# Learned estimates of DFT results for materials that may not exist (not calculations)

ML-HSE06 gives Ge on As's site in Ba3As14 [P21/c] (remark: further charges may be stable) an acceptor ionization energy (0/−) of 0.35 eV. ML-HSE06 gives Li$_\text{Mg}$ in melilite-type Ba$_2$MgGe$_2$O$_7$ (remark: further charges may be stable) an acceptor ionization energy (0/−) of 1.09 eV. ML-r2SCAN with HSE06 band edges predicts that H$_\text{i}$ in antifluorite Na$_2$O (remark: further charges may be stable) has an acceptor ionization energy (0/−) of 3.26 eV. ML-r2SCAN with HSE06 band edges predicts that S$_\text{Bi}$ in Bi$_2$CdS$_4$ [C2/m, no. 12] (remark: further charges may be stable) has an acceptor ionization energy (0/−) of 0.82 eV.